# Properties predicted by machine learning for possibly hypothetical materials

With ML-r²SCAN+rVV10, we obtain for amorphous La56Al44 oxynitride with 23% N (remark: a learned potential made the glass) a modulus of elasticity in tension of 94 GPa.
Calculations on glassy Hf₂₆.₃Al₁₃.₄Zr₂.₁O₂₁N₃₇.₃ with ML-r²SCAN+rVV10 (remark: a learned potential made the glass) yield a modulus of elasticity in tension of 171 GPa.
With ML-r²SCAN+rVV10, we obtain for glassy In₂₆Si₇.₅Zr₄.₁O₆₂.₃ (remark: a learned potential made the glass) a modulus of elasticity in tension of 101 GPa.
With ML-r²SCAN+rVV10, we obtain for glassy indium-tellurium-selenium (64 at.% In, 26 at.% Te and 10 at.% Se) (remark: a learned potential made the glass) a modulus of elasticity in tension of 33.8 GPa.
With ML-r²SCAN+rVV10, we obtain for glassy germanium-tellurium-sulfur (13 at.% Ge, 49 at.% Te and 38 at.% S) (remark: a learned potential made the glass) a modulus of elasticity in tension of 17.6 GPa.
With ML-r²SCAN+rVV10, we obtain for glassy Sn₂₁.₃Si₆.₁W₄.₅O₆₈.₂ (remark: a learned potential made the glass) a modulus of elasticity in tension of 92 GPa.
With ML-DFT (r2SCAN), we obtain for glassy tungsten-boron-nitrogen (68 at.% W, 24 at.% B and 8 at.% N) (remark: a learned potential made the glass; the modulus is about 15% above a fully relaxed glass's) a modulus of elasticity in tension of 271 GPa.
Calculations on glassy Nb₂₇.₆Y₇Ca₂.₂O₂₅.₉N₃₇.₃ with ML-r²SCAN+rVV10 (remark: a learned potential made the glass) yield a modulus of elasticity in tension of 125 GPa.
With ML-r²SCAN+rVV10, we obtain for amorphous Mg51Ir49 oxide (remark: a learned potential made the glass) a modulus of elasticity in tension of 107 GPa.
Calculations on glassy germanium-tellurium-selenium-sulfur (24 at.% Ge, 28 at.% Te, 21 at.% Se and 27 at.% S) with ML-r²SCAN+rVV10 (remark: a learned potential made the glass) yield a modulus of elasticity in tension of 16.2 GPa.
Calculations on glassy SiC₀.₀₅₃ (ρ = 2.435 g/cm³) with ML-r²SCAN+rVV10 (remark: a learned potential made the glass) yield a modulus of elasticity in tension of 126 GPa.
Calculations on amorphous Al67Pb29Si4 oxide with ML-r²SCAN+rVV10 (remark: a learned potential made the glass) yield a modulus of elasticity in tension of 74 GPa.